Machine-learning estimates, not calculations

SrAgP(101̄0) with a SrHg(110) overlayer / ML-estimated r2SCAN+rVV10 (remark: this method failed a lab check: work of separation) / work of separation 1.1 J/m²
Fd-3m PrPt2(111) on R-3m Bi2Se3(0001) / ML-estimated r2SCAN+rVV10 (remark: this method failed a lab check: work of separation) / work of separation 1.8 J/m²
ZnSiO₃(110) with a Fe₃Si(111) overlayer / ML-estimated r2SCAN+rVV10 (remark: this method failed a lab check: work of separation) / work of separation 1.7 J/m²
Ti₃AlC₂(0001) with a CoPt(001) overlayer / ML-estimated r2SCAN+rVV10 / work of separation 5.3 J/m²
hexagonal GaN(101̄0) with a LiBr(100) overlayer / ML-estimated r2SCAN+rVV10 / work of separation 0.7 J/m²
Ga₂Te₅(101) with a TaNi₃(001) overlayer / ML-estimated r2SCAN+rVV10 (remark: this method failed a lab check: work of separation) / work of separation 2.6 J/m²
LaCuOSe(102) with a Bi₂OS₂(001) overlayer / ML-estimated r2SCAN+rVV10 / work of separation 0.7 J/m²
P63mc Ru7B3(11-20) on Pm-3m LaSn3(110) / ML-estimated r2SCAN+rVV10 / work of separation 3.2 J/m²
RbLuSe₂(101̄4) with a Sr₃SnO(110) overlayer / ML-estimated r2SCAN+rVV10 (remark: this method failed a lab check: work of separation) / work of separation 0.5 J/m²
CoSi₂(111) with a Gd₂BiO₂(001) overlayer / ML-estimated r2SCAN+rVV10 / work of separation 2.5 J/m²
R-3m SrSn2As2(0001) on R-3 ZnGeO3(0001) / ML-estimated r2SCAN+rVV10 (remark: this method failed a lab check: work of separation) / work of separation 0.5 J/m²
TiSe(101̄0) with a Cu₃Au(100) overlayer / ML-estimated r2SCAN+rVV10 / work of separation 1.7 J/m²